Surrogate-model predictions

With surrogate r2SCAN+rVV10, we obtain for Rh₂P(110) [Fm-3m] on a NbRh₃(111) [Pm-3m] substrate a work of separation per unit area of 3.86 J m⁻². With surrogate r2SCAN+rVV10, we obtain for Au(111) [Fm-3m] on an AlTi₄N₃(0001) [P6₃/mmc] substrate a work of separation per unit area of 4.74 J m⁻². With surrogate r2SCAN+rVV10, we obtain for LaZn₅(11-21) [P6/mmm] on a NbB(010) [Cmcm] substrate a work of separation per unit area of 3.44 J m⁻². With surrogate r2SCAN+rVV10, we obtain for PdCu₃(110) [Pm-3m] on a Bi₂GeO₅(100) [Cmc2₁] substrate (remark: this method failed a lab check: work of separation) a work of separation per unit area of 1.4 J m⁻². Calculations on MoP₂(010) [Cmc2₁] on a DyH₂(111) [Fm-3m] substrate with surrogate r2SCAN+rVV10 yield a work of separation per unit area of 1.97 J m⁻². With surrogate r2SCAN+rVV10, we obtain for HgPo(110) [Fm-3m] on a SrBi₂O₄(100) [C2/m] substrate (remark: this method failed a lab check: work of separation) a work of separation per unit area of 0.4 J m⁻². With surrogate r2SCAN+rVV10, we obtain for YGe₃(010) [Cmcm] on an YPd₃(100) [Pm-3m] substrate a work of separation per unit area of 3.45 J m⁻². With surrogate r2SCAN+rVV10, we obtain for I41md NbAs(001) on Fd-3m ZnAl2S4(110) (remark: this method failed a lab check: work of separation) a work of separation per unit area of 2.3 J m⁻². Calculations on Ti₂O₃(0001) [R-3c] on a LaNi₂(111) [Fd-3m] substrate with surrogate r2SCAN+rVV10 yield a work of separation per unit area of 3.01 J m⁻². With surrogate r2SCAN+rVV10, we obtain for Pd₇Se₄(010) [P2₁2₁2] on a Bi₁₂GeO₂₀(110) [I23] substrate (remark: this method failed a lab check: work of separation) a work of separation per unit area of 1.02 J m⁻². Calculations on Li(110) [Im-3m] on a Ta₅Ge₃(101) [I4/mcm] substrate with surrogate r2SCAN+rVV10 yield a work of separation per unit area of 2.07 J m⁻². Calculations on Im-3m Cs(100) on P42/mnm IrO2(110) with surrogate r2SCAN+rVV10 yield a work of separation per unit area of 1.86 J m⁻². Calculations on LaZn₅(10-10) [P6/mmm] on a Zr₃AlN(001) [Cmcm] substrate with surrogate r2SCAN+rVV10 yield a work of separation per unit area of 2.75 J m⁻². Calculations on Li(110) on B-ended NbB2(0001) (aluminium diboride structure) with surrogate r2SCAN+rVV10 (remark: this method has passed no lab check, and failed one on pairs that react) yield an interface separation energy of 3.82 J m⁻². Calculations on Ir(001) on top of VSi-terminated V₃Si(001) (A15 type) with surrogate r2SCAN+rVV10 (remark: this method has passed no lab check, and failed one on pairs that react) yield an interface separation energy of 6.14 J m⁻². With surrogate r2SCAN+rVV10, we obtain for Pnma BaH2(100) on P42/nmc Zn3P2(001) a work of separation per unit area of 1.03 J m⁻². Calculations on Li(110) [Im-3m] on a V₃Ge(110) [Pm-3n] substrate with surrogate r2SCAN+rVV10 yield a work of separation per unit area of 2.17 J m⁻². Calculations on K(110) on top of GeO₂(110) (rutile structure) with surrogate r2SCAN+rVV10 (remark: this method failed a lab check: a work of adhesion's change between two substrates) yield an interface separation energy of 1.15 J m⁻². Calculations on CoGe₂(110) [Cmce] on an IrO₂(101) [P4₂/mnm] substrate with surrogate r2SCAN+rVV10 yield a work of separation per unit area of 2.79 J m⁻². With surrogate r2SCAN+rVV10, we obtain for Ti₃O(0001) [P-31c] on a Ge₂ON₂(100) [Cmc2₁] substrate (remark: this method failed a lab check: work of separation) a work of separation per unit area of 4.74 J m⁻². Calculations on Nb₂C(201) [Pnma] on a CsCuO(110) [Cmcm] substrate with surrogate r2SCAN+rVV10 (remark: this method failed a lab check: work of separation) yield a work of separation per unit area of 1.38 J m⁻². With surrogate r2SCAN+rVV10, we obtain for Cmcm NiB(010) on R-3m MoB2(10-11) a work of separation per unit area of 3.73 J m⁻². With surrogate r2SCAN+rVV10, we obtain for Ti₅Te₄(100) [I4/m] on a Bi₂O₂Se(112) [I4/mmm] substrate (remark: this method failed a lab check: work of separation) a work of separation per unit area of 0.37 J m⁻². With surrogate r2SCAN+rVV10, we obtain for Ru(0001) on top of TiO₂(001) (brookite structure) (remark: this method failed a lab check: a work of adhesion's change between two substrates) an interface separation energy of 1.53 J m⁻². With surrogate r2SCAN+rVV10, we obtain for I4/mmm NbGa3(001) on I4/mcm Ba3SiO5(001) (remark: this method failed a lab check: work of separation) a work of separation per unit area of 1.08 J m⁻². Calculations on Pm-3m TbMg(100) on I4/mmm Mn2Au(001) with surrogate r2SCAN+rVV10 yield a work of separation per unit area of 2.88 J m⁻². With surrogate r2SCAN+rVV10, we obtain for TaN(100) [Fm-3m] on a NaLuS₂(10-14) [R-3m] substrate (remark: this method failed a lab check: work of separation) a work of separation per unit area of 0.92 J m⁻². Calculations on ZnTe(111)B [F-43m] on an InP(111)A [F-43m] substrate with surrogate r2SCAN+rVV10 yield a work of separation per unit area of 1.55 J m⁻². With surrogate r2SCAN+rVV10, we obtain for W₂C(010) [Pbcn] on a KO(111) [Cmce] substrate (remark: this method failed a lab check: work of separation) a work of separation per unit area of 0.65 J m⁻². Calculations on Pt₂Ge₃(201) [Pnma] on a NbP(001) [I4₁md] substrate with surrogate r2SCAN+rVV10 yield a work of separation per unit area of 3.78 J m⁻². Calculations on ZrRh₃(110) [Pm-3m] on an YScO₃(100) [Pnma] substrate with surrogate r2SCAN+rVV10 (remark: this method failed a lab check: work of separation) yield a work of separation per unit area of 2.17 J m⁻². With surrogate r2SCAN+rVV10, we obtain for SnWO₄(010) [Pnna] on a LiF(100) [Fm-3m] substrate a work of separation per unit area of 0.18 J m⁻².